Machine-learning estimates, not calculations

estimated HSE06 hybrid DFT predicts that a N vacancy next to Ga-site Mg in wurtzite gallium nitride (#186) has an association energy (positive if bound) for Mg_Ga (q = -1) + V_N (q = +1) → (Mg_Ga–V_N) (q = 0) of 0.95 eV.
surrogate HSE06 hybrid DFT gives Sn-site Sc next to Sn-site Na in tetragonal rutile tin dioxide an association energy (positive if bound) for Na_Sn (q = -3) + Sc_Sn (q = -1) → (Na_Sn–Sc_Sn) (q = -4) of -1.19 eV.
ML-HSE06 hybrid DFT gives an O vacancy next to Ga-site Ca in β-gallium oxide (#12) an association energy (positive if bound) for Ca_Ga (q = -1) + V_O (q = 0) → (Ca_Ga–V_O) (q = -1) of 0.31 eV.
estimated HSE06 hybrid DFT predicts that Te-site Cl next to Te-site Br in zinc-blende cadmium telluride (#216) has an association energy (positive if bound) for Br_Te (q = +1) + Cl_Te (q = +1) → (Br_Te–Cl_Te) (q = +2) of -0.1 eV.
surrogate HSE06 hybrid DFT predicts that O-site Si next to Y-site P in cubic yttrium oxide has an association energy (positive if bound) for P_Y (q = -2) + Si_O (q = -2) → (P_Y–Si_O) (q = -4) of 1.26 eV.
surrogate HSE06 hybrid DFT gives As on Si's site next to interstitial N in 3C-SiC (F-43m) an association energy (positive if bound) for As_Si (q = +1) + Nᵢ (q = 0) → (As_Si–Nᵢ) (q = +1) of 0.06 eV.
surrogate HSE06 hybrid DFT predicts that O-site P next to Si-site Ba in α-quartz silica has an association energy (positive if bound) for neutral defects of 5.34 eV.
ML-HSE06 hybrid DFT gives the Zn self-interstitial next to Zn-site Fe in wurtzite zinc oxide (#186) an association energy (positive if bound) for Fe_Zn (q = +1) + Znᵢ (q = +2) → (Fe_Zn–Znᵢ) (q = +3) of -0.67 eV.